tantalum molybdenum platinum carbide Ta4Mo3PtC6 [P-6m2], (20-23)-oriented surface by ML-r2SCAN+rVV10 -> work function 4.3 eV
NbVO4F2 [Pna21] by ML-r2SCAN+rVV10 -> electron effective mass 1.5 m_e
Ru3Rh/zirconia stack, interfacial oxygen 4.5 nm⁻² by ML-r2SCAN meta-GGA (remark: a learned potential made the glass) -> unrelaxed work of separation 2.2 J/m²
YBi3 intermetallic [P63/mmc] by ML-r2SCAN meta-GGA -> bulk modulus 54 GPa
magnesium germanium nitride [Pna21], H_i defect by ML-HSE06 hybrid DFT (remark: further charges may be stable) -> transition level above valence band (+1/0) 3.4 eV
AuIn2 on AlGaSb2(110) by ML-r2SCAN meta-GGA -> interface energy 0.6 J/m²
Cd2Zn2Te3S [C2] by ML-r2SCAN+rVV10 -> mean lattice thermal conductivity with one isotope of each element at 300 K by the Boltzmann equation in r2SCAN 5 W/(m K)
FrCs6K2Tl3O9 [C2/m], (11-2) surface, from the bulk band edges by ML-r2SCAN meta-GGA -> ionization potential 3.2 eV